Rough figures, taken from calculations and perturbed at random

formula  symmetry  case  functional  remark  result
hexagonal GaN  -  Mg_Ga-Ge_Ga pair  approximate DFT-HSE06  -  binding energy (positive if they attract) (Ge_Ga(+1) + Mg_Ga(-1) → Ge_Ga–Mg_Ga(0)) 0.42 eV
monoclinic HfO2  P21/c  W on Hf's site next to interstitial O  approximate DFT-HSE06  the host may rearrange around W_Hf–O_i(-4)  binding energy (positive if they attract) (W_Hf(-1) + O_i(-2) + e⁻ → W_Hf–O_i(-4)) 0.03 eV
Hf1 O4 Zr1  Pc, monoclinic  Ti_Hf-Mg_Hf pair, ordered arrangement of the alloy atoms  approximate DFT-HSE06  -  binding energy (positive if they attract) (Mg_Hf(-2) + Ti_Hf(0) → Mg_Hf–Ti_Hf(-2)) 0.35 eV
diamond cubic Si  Fd-3m, cubic  Siᵢ-Sb_Si pair  approximate DFT-HSE06  -  binding energy (positive if they attract) (Sb_Si(+1) + Si_i(-1) → Sb_Si–Si_i(0)) 0.42 eV
4H-SiC  P63mc  Mg on Si's site next to Sc on Si's site  approximate DFT-HSE06  -  binding energy (positive if they attract) (Mg_Si(0) + Sc_Si(0) → Mg_Si–Sc_Si(0)) -0.36 eV
α-Al₂O₃  R-3c, rhombohedral  Hᵢ-Cl_O pair  approximate DFT-HSE06  -  binding energy (positive if they attract) (Cl_O(+1) + H_i(+1) → Cl_O–H_i(+2)) 0.08 eV
alpha-quartz SiO₂  P3₂21, trigonal  V_O-Ge_Si pair  approximate DFT-HSE06  -  binding energy (positive if they attract) (between neutral defects) 1.36 eV
bixbyite In₂O₃  Ia-3, cubic  Mg_In-Mg_In pair  approximate DFT-HSE06  the host may rearrange around Mg_In–Mg_In(+1); the host may rearrange around Mg_In(+1)  binding energy (positive if they attract) (Mg_In(0) + Mg_In(+1) → Mg_In–Mg_In(+1)) 1.52 eV
zircon-type HfSiO₄  -  P_Si-N_O pair  approximate DFT-HSE06  -  binding energy (positive if they attract) (between neutral defects) 5.8 eV